# ML estimates for known or invented materials

[ML-r2SCAN+rVV10] LiSiAsSe (Pca2_1), (010) surface plane: E_vac − E_VBM = 5.20 eV
[ML-r²SCAN] RbAlGe3O8 (R-3m), (10-14) surface plane: E_vac − E_VBM = 6.37 eV
[ML-r2SCAN+rVV10] lithium scandium oxide (LiScO2) (P-3m1), (0001) surface plane: E_vac − E_VBM = 4.33 eV
[ML-r2SCAN+rVV10] magnesium titanium trioxide (MgTiO3) (R-3), (0001) surface plane: E_vac − E_VBM = 6.01 eV
[ML-r2SCAN+rVV10] Ga3AsTeS2 (Cm), (010) surface plane: E_vac − E_VBM = 5.75 eV
[ML-r²SCAN] KHoMo2O8 (Pbcn), (010) surface (remark: 4f levels left out): E_vac − E_VBM = 5.99 eV
[ML-r²SCAN] Li2Se2O7 (C2/c), (10-1) surface plane: E_vac − E_VBM = 8.41 eV
[ML-r²SCAN] Ta2Fe3AlSb (R3m), (11-20) surface plane: E_vac − E_VBM = 4.39 eV
[ML-r2SCAN+rVV10] LiTlGe2O6 (C2/c), (110) surface plane: E_vac − E_VBM = 7.69 eV
[ML-r²SCAN] Li6YGaSb4 (P21/m), (101) surface: E_vac − E_VBM = 3.59 eV
[ML-r2SCAN+rVV10] C30H38N6O4 (P-1), (10-1) surface plane: E_vac − E_VBM = 5.06 eV
[ML-r²SCAN] gallium oxide hydroxide (GaO(OH)) (Pnma), (100) surface plane: E_vac − E_VBM = 7.59 eV
[ML-r2SCAN+rVV10] ordered SrTe0.5S0.5 (Immm), (112) surface plane: E_vac − E_VBM = 4.47 eV
[ML-r²SCAN] Mg15Te4Se11 (P21), (10-1) surface: E_vac − E_VBM = 6.16 eV
[ML-r2SCAN+rVV10] K2Ge2Se3 (Pmmn), (010) surface plane: E_vac − E_VBM = 4.05 eV
[ML-r²SCAN] Ba35GeO36 (P3m1), (10-11) surface plane: E_vac − E_VBM = 2.28 eV
[ML-r2SCAN+rVV10] FeScSe3 (Cmc2_1), (010) surface plane: E_vac − E_VBM = 5.94 eV
[ML-r²SCAN] AgAl5S8 (P-42m), (001) surface: E_vac − E_VBM = 5.41 eV
[ML-GGA-PBEsol] PuThO4 (P4/mmm), (101) surface plane: E_vac − E_VBM = 5.16 eV
[ML-r2SCAN+rVV10] Na4TeI2 (I4/mmm), (112) surface plane: E_vac − E_VBM = 4.52 eV
[ML-r²SCAN] LiMg2Be2N3 (Cmc21), (010) surface: E_vac − E_VBM = 3.71 eV
[ML-r2SCAN+D4] Y2O2Te (I4/mmm), (103) surface: E_vac − E_VBM = 3.92 eV
[ML-r²SCAN] ZnLaY3Ge3O13 (P-1), (001) surface: E_vac − E_VBM = 6.26 eV
[ML-r²SCAN] Ba3In2(PO4)4 (P21/c), (010) surface: E_vac − E_VBM = 6.19 eV